Compound & Symmetry & Functional & Formation enthalpy [eV/atom] \\
\hline
CaB$_{4}$S$_{7}$ & Pmn2$_{1}$, orthorhombic & ML-HSE & -0.80 \\
Cr$_{2}$ZrSe$_{4}$ & C2/m, monoclinic & ML-r²SCAN & -1.06 \\